formula; space group; system; functional; remark; transition level above valence band (+1/0) [eV]
monoclinic SrMgZn₄Si₄O₁₄; P2₁/m, #11; Sr-on-Zn antisite; ML-DD-RSH-CAM; further charges may be stable; 1.8
Ac3Ga5O12; Ia-3d; O vacancy; ML-DD-RSH-CAM; further charges may be stable; 4.2
SrAl2O4; P63; Si on Al's site; ML-r2SCAN with HSE06 band edges; further charges may be stable; 5.6
BiNi2FeO6; R3; interstitial Bi; ML-HSE06 hybrid DFT; further charges may be stable; 1.9